## In0.375Al0.5Ga0.125As/InAs heterostructure (substrate: GaSb(110))
ML-HSE06 + spin-orbit coupling results
remark: this method failed a lab check
CBO (InAs relative to In0.375Al0.5Ga0.125As): -0.38 eV

## NiSi3P4 (space group Pmc2_1)
ML-DFT (r2SCAN) results
formation energy per atom: -0.28 eV per atom

## CdAl2SiP4 (space group I-42m)
ML-r2SCAN and r2SCAN+rVV10 results
total (electronic + ionic) dielectric constant: 10.5

## manganese tin oxide MnSnO4 (space group P2/c)
ML-DFT (r2SCAN) results
bulk modulus K: 219 GPa

## film of a-Ho0.7Hf0.3O1.65 on 3C-SiC
ML-r2SCAN with hybrid band edges results
remark: a learned potential made the glass; this method failed a lab check; 4f levels left out
CBO (Ho0.7Hf0.3O1.65 relative to 3C-SiC): 2.80 eV

## Fe73W9P18 amorphous alloy
ML-DFT (r2SCAN) results
remark: a learned potential made the glass; the modulus is about 15% above a fully relaxed glass's
E-modulus: 154 GPa

## MgTi7ZnO16 (space group R-3)
ML-DFT (r2SCAN) results
high-frequency relative permittivity: 5.90

## a-La0.52Si0.46Ti0.02O1.001N0.493
an ML model of a learned potential results
volumetric mass density: 4.95 g/cm^3

## amorphous SiO2/HfO2 stack with an oxide layer whose cations are 75% ytterbium and 25% germanium
ML-DFT (r2SCAN) results
remark: a learned potential made the glass; this method failed a lab check; the HfO2 is largely crystalline
ΔVT: -0.212 V

## La(C6H4O3N)(PbO4)·2H2O (space group P-1), (001) facet
ML-r2SCAN+rVV10 results
VBM depth below vacuum: 6.38 eV

## TaGa4Sb3O16 (space group P4/m), at 300 K
ML-DFT (r2SCAN) results
monoisotopic lattice thermal conductivity: 14.9 W/m·K

## ScTa3O6 (space group P-1)
ML-DFT (r2SCAN) results
estimated E_gap: 0.18 eV

## LiGaSiS4 (space group I-4)
ML-HSEsol results
formation energy per atom: -0.98 eV per atom

## amorphous 83.7BaO·16.3Al2O3
ML-r2SCAN with HSE06's shift results
remark: a learned potential made the glass; this method failed a lab check
estimated Tauc band gap: 4.18 eV

## Ga0.6875In0.3125As/GaP heterostructure (substrate: GaAs(001))
ML-HSE06 + spin-orbit coupling results
remark: this method failed a lab check
VBO (In0.3125Ga0.6875As relative to GaP): 0.42 eV

## PbTiO3/KNbO3 heterostructure (substrate: AgTaO3(001))
an ML model of a dielectric-dependent hybrid + spin-orbit coupling results
remark: this method failed a lab check
CBO (KNbO3 relative to PbTiO3): -0.56 eV

## tungsten oxide WO3 (space group P2_1/c), (010) facet
ML-DFT (r2SCAN) results
surface formation energy: 0.66 J/m²

## amorphous 55.1HfO2·18.1Y2O3·15.9La2O3·10.9Al2O3
ML-r2SCAN+rVV10 results
remark: a learned potential made the glass
volumetric mass density: 6.86 g/cm^3

## Ag2PSe3 (space group P2_12_12_1), nitrogen substitutional on selenium (N_Se)
ML-r2SCAN with HSE06 band edges results
remark: further charges may be stable
acceptor ionization energy (−/0): 0.19 eV

## NiMn2Pb3(AsO4)6 (space group R3), at 300 K
ML-r2SCAN+U results
monoisotopic lattice thermal conductivity: 1.39 W/m·K

## Mn3Co3Si2 (space group R3m), (11-20) surface
ML-RPBE results
OH adsorption energy (RPBE): -0.69 eV

## C8H16HgMnN12S8 (space group I-4)
ML-r2SCAN+rVV10 and HSE06 results
high-frequency relative permittivity: 3.21

## 1L SnSe2 supported on RuO2(110)
ML-r2SCAN+rVV10 with HSE06 band edges results
remark: this method failed a lab check
electron injection barrier: 0.43 eV

## Rb2Te2O7 (space group C2/c)
ML-DFT (r2SCAN) results
rigidity modulus: 25.1 GPa

## Cr5SiB2 (space group I4/mcm), B and Si on each other's sites, charge: 0
ML-DFT (r2SCAN) results
energy required to interchange two atoms on nearby lattice sites: 1.83 eV

## RbPt2S3 (space group R-3m)
ML-DFT (r2SCAN) results
remark: without LO-TO splitting
highest-frequency Γ mode without LO–TO splitting: 359 cm⁻¹

## a-Ge36Si7Sb22Te35
ML-r2SCAN+D3 results
remark: a learned potential made the glass
form. energy: 0.06 eV per atom

## V2AlC/Si(110)
ML-DFT (r2SCAN) results
specific interfacial energy: 0.45 J/m²

## β-Ga1.5Al0.5O3/β-Al1.25In0.25Ga0.5O3 heterostructure (substrate: β-Al1.5In0.5O3(001))
an ML model of a dielectric-dependent hybrid + spin-orbit coupling results
remark: this method failed a lab check
CBO (β-Al1.25In0.25Ga0.5O3 relative to β-Al0.5Ga1.5O3): 0.27 eV

## ordered Hf4.5Zr2.5GeO16 (space group P-42m), migration of the oxygen vacancy, ion charge: -2, path: the easiest
ML-r2SCAN on a learned potential's paths results
migration barrier: 0.53 eV

## YIr on GaAs(001)
ML-DFT (r2SCAN) results
specific interfacial energy: -0.24 J/m²

## amorphous B64Si36 oxynitride with 45% N
ML-r2SCAN+rVV10 results
remark: a learned potential made the glass
volumetric mass density: 2.17 g/cm^3